Machine-learning estimates, not calculations

crystal, theory, remark, interfacial work of separation [J/m2]
tin(100) coating on ditantalum boride (101) (CuAl2 type), ML-estimated r²SCAN+rVV10, "this method has passed no lab check, and failed one on pairs that react", 3
Pm-3m PrMg(110)/Fm-3m potassium telluride (110) stack, ML-estimated r²SCAN+rVV10, this method failed a lab check: work of separation, 0.6